Rough figures, taken from calculations and perturbed at random

Compound & Space group & System & Functional & Remark & Result \\
\hline
silicon & - & Ni at an interstitial site and a single N atom replacing Si on neighbouring sites & approximate HSE06 & the host may rearrange around N_Si–Ni_i(-1) & stabilization energy of the pair in N_Si(-1) + Ni_i(0) → N_Si–Ni_i(-1) 1.11 eV \\
B4 ZnO & - & complex of Cl on the O site and Ga replacing a Zn atom & approximate HSE06 & - & binding energy for Cl_O(+1) + Ga_Zn(+1) → Cl_O–Ga_Zn(+2) -0.6 eV \\
GaAs & - & diffusing Ru interstitials in the 0 charge state, zinc-blende, unpaired electrons: 2 & approximate r2SCAN & The search reached its limit of time before it had tried every likely hop, so a lower path is likelier than usual & migration enthalpy (in all three dimensions) 0.67 eV \\
α-GaN & - & substitutional P on the N sublattice next to a Be interstitial & approximate HSE06 & the host may rearrange around P_N–Be_i(0) & binding energy (positive if they attract) (between neutral defects) 0.15 eV \\
β-Ga2O3 & - & single C atom replacing O in the first coordination shell of H at an interstitial site & approximate HSE06 & C_O–H_i(+5) may not be converged; the host may rearrange around C_O–H_i(+5) & binding energy (positive if they attract) (C_O(+4) + H_i(+1) → C_O–H_i(+5)) -0.85 eV \\
α-Al2O3 & - & Ga_Al-N_O pair & approximate HSE06 & - & charge-conserving binding energy for Ga_Al(0) + N_O(0) → Ga_Al–N_O(0) -0.35 eV \\
4H-SiC & - & Cl-on-C substitution paired with Ti substituting for Si at nearest-neighbour distance & approximate HSE06 & - & transition level below conduction band (+2/+1) 0.78 eV \\
C & Fd-3m & 1NN complex of P on the C sublattice with the Be-on-C substitution & approximate HSE06 & - & transition level for +1/0 relative to the VBM 1.13 eV \\
Co & - & Ti_Co with a neighbouring V_Co, hcp & approximate r2SCAN & - & rate-limiting migration barrier (in all three dimensions) 1.07 eV \\
zircon-type HfSiO4 & - & complex of a single B atom replacing Si and a single F atom replacing O at nearest-neighbour separation & approximate HSE06 & - & ε(0/-2) above the valence band maximum 6.12 eV \\
InGaZnO4 & P2/m & N_O-W_In complex, an ordered alloy & approximate HSE06 & N_O–W_In(+7) has rearranged away from the named sites; N_O–W_In(+7) may not be converged; N_O–W_In(+5) is lower with its parts further apart; the host may rearrange around N_O–W_In(+5); N_O–W_In(+5) may not be converged & ε(+7/+5) measured down from the conduction band edge 2.92 eV \\
2H-MoS2 & P63/mmc & Mo vacancy next to Ti on the Mo sublattice & approximate HSE06 & Ti_Mo–v_Mo(-3) may not be converged & fixed-charge binding energy for Ti_Mo(-2) + v_Mo(-1) → Ti_Mo–v_Mo(-3) 0.34 eV \\
wurtzite BeO & P63mc & Be monovacancy in the first coordination shell of B occupying one Be site & approximate HSE06 & - & transition level below conduction band (-1/-3) 0.95 eV \\
rutile TiO2 & - & vacancy on the O sublattice directly beside the Al_Ti substitutional defect & approximate HSE06 & sensitive to the host's soft mode & binding energy at E_F = the host's own trapped electron's level 0.27 eV \\
α-quartz SiO2 & - & S_O substitutional defect in the first coordination shell of one Zr atom in place of a host Si atom & approximate HSE06 & the host may rearrange around S_O–Zr_Si(+2); S_O(+2) may not be converged; the host may rearrange around S_O(+2) & binding energy (positive if they attract) (S_O(+2) + Zr_Si(0) → S_O–Zr_Si(+2)) 2.32 eV \\
ZrO2 & P21/c & Sn_Zr + V_Zr complex in charge state -4, monoclinic & approximate r2SCAN & - & migration barrier (along [0 0 1]) 2.82 eV \\
ZB InP & - & nearest-neighbor pair of an In vacancy and Be in place of one In atom & approximate HSE06 & Be_In–v_In(0) can rearrange into a lower defect; the host may rearrange around Be_In–v_In(0); Be_In–v_In can rearrange into a lower defect; v_In(0) can rearrange into a lower defect; the host may rearrange around v_In(0); v_In can rearrange into a lower defect & E_B (neutral) 1.95 eV \\
AlN & - & -1 state of Au_int, wurtzite & approximate r2SCAN & - & hopping barrier for long-range diffusion (within the (0 0 1) plane) 0 eV \\
monoclinic HfO2 & P21/c & complex of F in place of one O atom and Y at a Hf site & approximate HSE06 & - & E(+1/0) − E_VBM 0.71 eV \\
h-BN & P63/mmc & B_N-Mg_B pair & approximate HSE06 & B_N(+1) may not be converged & charge-conserving binding energy for B_N(+1) + Mg_B(+1) → B_N–Mg_B(+2) 6.27 eV \\
cubic Sc2O3 & Ia-3 & substitutional fluorine on the oxygen sublattice next to a V_Sc vacancy & approximate HSE06 & - & neutral binding energy 4.42 eV \\
β-Si3N4 & - & C on N's site next to P on Si's site & approximate HSE06 & - & binding energy of the -2 complex 0.17 eV \\
zinc-blende CdTe & - & nearest-neighbor pair of a vacancy on the cadmium site and bromine at a tellurium site & approximate HSE06 & - & charge-neutral pair binding energy 1.99 eV \\
HfZrO4 & Pc & complex of substitutional Si on the Hf sublattice and W replacing a Hf atom, an ordered alloy & approximate HSE06 & some electrons of Si_Hf–W_Hf(-3) may be the host's own; some electrons of Si_Hf–W_Hf(-6) may be the host's own; Si_Hf–W_Hf(-6) may not be converged; the host may rearrange around Si_Hf–W_Hf(-6) & transition level for -3/-6 relative to the VBM 5.25 eV \\
rhombohedral perovskite LaAlO3 & - & complex of the La vacancy and a vacant O site & approximate HSE06 & - & location of ε(-2/-3) above the valence band edge 4.58 eV \\
WSe2 & P63/mmc & B atom at an interstitial site [+1], bulk 2H & approximate r2SCAN & - & rate-limiting migration barrier (within the (0 0 1) plane) 1.01 eV \\
hexagonal La2O3 & - & N at an O site next to Si on the La site & approximate HSE06 & N_O–Si_La(+6) may not be converged; the host may rearrange around N_O(+7); N_O(+7) may not be converged & binding energy when E_F lies at the host's own trapped hole's level 0.37 eV \\
zinc-blende BAs & - & silicon replacing a boron atom paired with silicon on the boron site & approximate HSE06 & - & +2/+1 ionization level above the VBM 1.65 eV \\
cubic Y2O3 & Ia-3 & interstitial O and the O interstitial side by side & approximate HSE06 & - & binding energy for E_F pinned at mid-gap -1.14 eV \\
cubic GaP & - & nearest-neighbor pair of sulfur on the phosphorus site and nitrogen substituting for phosphorus & approximate HSE06 & the host may rearrange around N_P–S_P(-1) & binding energy for N_P(0) + S_P(+1) + 2 e⁻ → N_P–S_P(-1) 0.95 eV \\
In2O3 & Ia-3 & interstitial K atoms, q = +1, bixbyite & approximate HSE06 & - & hopping barrier for long-range diffusion (in all three dimensions) 2.16 eV \\
orthorhombic YF3 & - & Si in interstitial configuration [0] & approximate r2SCAN & - & migration barrier (along [0 1 0]) 0.09 eV \\